All values below are estimates from a machine-learned model of what the named method would give, not calculations or measurements. Some random noise has been added.

With ML-HSE06, the interstitial trapping energy (energy before capture minus energy after, neutral charge states throughout) for the complex formed when C at an interstitial site joins a vacancy decorated with three Ga on adjacent substitutional sites in Ge (Fd-3m) is 5.4 eV.
The ML-HSE06 number for the pair binding energy (neutral charge states, negative if unbound) of a defect pair in silicon with Sc on a host lattice site next to the V_Si defect is about 3.2 eV.
Note that the ML-HSE06 binding energy (cost of moving the two defects far apart, all species neutral) for interstitial H adjacent to interstitial Au in hafnon, HfSiO4 is about 3.2 eV.
Within ML-HSE06, the neutral binding energy (referenced to the two isolated neutral defects, positive if pairing is favoured) for ZnS (F-43m) containing interstitial S and Nb at a site normally held by Zn as nearest neighbours comes to 3.19 eV.
We consider a layer of Sb(0001) on a substrate of HfO2(-111) (baddeleyite structure) with 1.62 ML of P sandwiched between them (remark: this method failed a lab check: a work of adhesion's change between two substrates), for which the ML-r2SCAN+rVV10 separation energy per unit area (after relaxation, impurity kept on the side that minimizes the energy) is 0.38 J/m2.
As for an extra Pt atom between lattice sites immediately neighbouring Sb occupying one Si site in Si, the pair binding energy (energy of the isolated neutral defects minus that of the neutral pair) with ML-HSE06 comes out at 0.5 eV.
For the relaxed interfacial work of separation for a film of Rh(111) on rock salt-type MgO(110) with 6.4 atoms of B per square nanometre at the interface (remark: this method failed a lab check: a work of adhesion's change between two substrates), the ML-r2SCAN+rVV10 value is 3.0 J/m².
What does ML-r2SCAN give for the segregation energy (minimum dopant energy over interface sites minus its energy within the semiconductor) of an extra Ta atom between lattice sites at the interface of Ca on Ge(001) (remark: an idealized interface)? -3.8 eV.
Here the binding energy (drop in energy from two distant neutral defects to one neutral pair) for a single Pd atom replacing Ge with an extra Hf atom between lattice sites as its nearest neighbour in SiGe, ordered as zinc blende (the real alloy is random) is given by ML-HSE06 as 2.1 eV.
For Sn(100) bonded to V-ended V2AlC(0001) (211 MAX structure) with O at a coverage of 1/2 ML in between (remark: not checked against measurements), the work of separation at the ML-r2SCAN level of theory is 1.23 J/m².
The entry for a vacancy on the Se sublattice in monolayer WSe2 after capturing one Li atom adsorbed on the sheet records the ML-HSE06 association energy (energy released on pairing, with all species neutral) as 1.57 eV.
For reference, the ML-HSE06 binding energy of the added interstitial for an interstitial C atom added to the dopant-decorated vacancy Sb4V in Si (remark: all defects neutral) is 0.98 eV.
Density functional theory with ML-HSE06 puts the pairwise binding energy for the 1NN complex of a single La atom replacing Ti with the Mn_Ti substitutional defect in anatase TiO2 (remark: all defects neutral) at 1.1 eV.
Question: For a complex of Y occupying one Ga site and interstitial Zn at nearest-neighbour separation in GaSb (F-43m), what is the defect binding energy (pair and separate parts all uncharged, positive means bound) in ML-HSE06? Answer: 0.49 eV.
Density functional theory with ML-HSE06 puts the pairing energy (isolated neutral defects minus neutral pair, positive if bound) for Ca substituting for Sr with Ca occupying one Ti site as its nearest neighbour in SrTiO3 (I4/mcm) at 1.0 eV.
For the Al interstitial at the interface of Si(110) with an overlayer of HfW2 (remark: an idealized interface), the ML-r2SCAN interfacial segregation energy (energy at the preferred interface site, taking the semiconductor interior as zero) is about -2.3 eV.
The ML-HSE06 functional places the pairing energy (isolated neutral defects minus neutral pair, positive if bound) for a pair of adjacent defects in hexagonal La2O3 comprising S occupying one O site and the Br-on-O substitution at -0.9 eV.
The table lists the ML-r2SCAN relaxed film-substrate work of separation for Y-ended YB2(11-21) (aluminium diboride structure) covered first with Si at 12.5 atoms per nm² and then with RuAl(110) (remark: not checked against measurements) as 2.8 J/m2.
